Surrogate-model predictions

formula & functional & remark & work of separation W_sep [J/m^2] \\
\hline
C2/m Pt3Si(110) on Im-3m Fe(110) & ML-estimated r²SCAN+rVV10 & - & 4.41 \\
I4/mcm CuAl2(101) on P4/mmm TiAl(110) & ML-estimated r²SCAN+rVV10 & - & 2.75 \\
FeNi(101) (P4/mmm)/BN(100) (F-43m) junction & ML-estimated r²SCAN+rVV10 & this method failed a lab check: work of separation & 3.56 \\
Sn2S3(001) (Pnma)/GeSe(100) (Pnma) junction & ML-estimated r²SCAN+rVV10 & - & 0.29 \\
Au(100) (Fm-3m)/Li2S(111) (Fm-3m) junction & ML-estimated r²SCAN+rVV10 & this method failed a lab check: work of separation & 0.73 \\
LiTl(111) (Pm-3m)/SrF2(111) (Fm-3m) junction & ML-estimated r²SCAN+rVV10 & this method failed a lab check: work of separation & 0.67 \\
TaAs2(10-1) (C2/m)/Zr(0001) (P63/mmc) junction & ML-estimated r²SCAN+rVV10 & - & 3.27 \\
F-43m GaN(110) on Fm-3m Mg2Ge(110) & ML-estimated r²SCAN+rVV10 & - & 2.19 \\
TmIn3(110) (Pm-3m)/Ag(100) (Fm-3m) junction & ML-estimated r²SCAN+rVV10 & - & 1.79 \\
film of Ta(110) on Y-terminated aluminium diboride-type YB2(11−21) & ML-estimated r²SCAN+rVV10 & this method has passed no lab check, and failed one on pairs that react & 2.32 \\
Ag3PO4(100) (P-43n)/PtGeSe(010) (Pca21) junction & ML-estimated r²SCAN+rVV10 & - & 1.19 \\
P2/c InNbO4(110) on R-3 ZnTiO3(10-14) & ML-estimated r²SCAN+rVV10 & - & 1.69 \\
Pbam Ru5Si3(100) on P4/mmm MnPt(110) & ML-estimated r²SCAN+rVV10 & - & 3.93 \\
BiOBr(001) (P4/nmm)/WS2(0001) (P63/mmc) junction & ML-estimated r²SCAN+rVV10 & - & 0.27 \\
Fm-3m KCl(100) on F-43m BP(100) & ML-estimated r²SCAN+rVV10 & - & 0.2 \\
PrCd(110) (Pm-3m)/ScPd3(100) (Pm-3m) junction & ML-estimated r²SCAN+rVV10 & - & 3.14 \\
film of Cu(111) on β-NaFeO2-type MgSiN2(100) & ML-estimated r²SCAN+rVV10 & this method failed its lab check & 1.84 \\
P-6m2 LiPd(0001) on P63mc Ru7B3(0001) & ML-estimated r²SCAN+rVV10 & - & 3.33 \\
P63/mcm Nb5N6(10-10) on Fm-3m Ag(111) & ML-estimated r²SCAN+rVV10 & - & 2.3 \\
Co(0001) (P63/mmc)/CaSnF6(01-12) (R-3) junction & ML-estimated r²SCAN+rVV10 & this method failed a lab check: work of separation & 0.47 \\
Nb2Se9(001) (P-1)/ZnAl2Te4(100) (I-4) junction & ML-estimated r²SCAN+rVV10 & - & 0.22 \\
Fe(110) (Im-3m)/ScTe(10-10) (P63/mmc) junction & ML-estimated r²SCAN+rVV10 & - & 1.49 \\
YPd3(110) (Pm-3m)/Ru(0001) (P63/mmc) junction & ML-estimated r²SCAN+rVV10 & - & 3.56 \\
Fm-3m Al(111) on Im-3m Ta(100) & ML-estimated r²SCAN+rVV10 & - & 3.85 \\
Ag(110) (Fm-3m)/Nb5Se4(100) (I4/m) junction & ML-estimated r²SCAN+rVV10 & - & 0.78 \\
P63mc KSnAs(10-10) on Pnnm FeSe2(101) & ML-estimated r²SCAN+rVV10 & - & 0.74 \\
YCu5(10-10) (P6/mmm)/Cu2HgSiS4(010) (Pmn21) junction & ML-estimated r²SCAN+rVV10 & this method failed a lab check: work of separation & 1.67 \\
Ni(100) (Fm-3m)/WO3(001) (P4/nmm) junction & ML-estimated r²SCAN+rVV10 & this method failed a lab check: work of separation & 1.16 \\
C2/c GdNbO4(110) on R-3m YOF(0001) & ML-estimated r²SCAN+rVV10 & - & 0.78 \\
Ti3B4(001) (Immm)/Cs2O(0001) (R-3m) junction & ML-estimated r²SCAN+rVV10 & this method failed a lab check: work of separation & 0.31 \\
V8N(110) (P42/mnm)/Mn2Au(001) (I4/mmm) junction & ML-estimated r²SCAN+rVV10 & - & 4.02 \\
WSi2(101) (I4/mmm)/Ge2As2Te5(0001) (P-3m1) junction & ML-estimated r²SCAN+rVV10 & this method failed a lab check: work of separation & 0.9 \\